Compound; Symmetry; Case; Method; Remark; Result
melt-quenched amorphous In–Si–Zn–O (28.9 at.% In, 7.4 at.% Si, 2.7 at.% Zn and 60.9 at.% O); -; -; ML-r²SCAN+rVV10; a learned potential made the glass; Young's modulus E 99 GPa
triclinic Sr2RbCsAsP; P-1; -; ML-r²SCAN+rVV10; -; valence-band hole effective mass 3.2 m0
monoclinic SnInSb; P21/c; -; ML-r²SCAN+rVV10; -; E_f -0.02 eV per atom
orthorhombic PrO4N (210) surface; Pcca; from the bulk band edges; ML-HSE06; 4f levels left out; IP 8.13 eV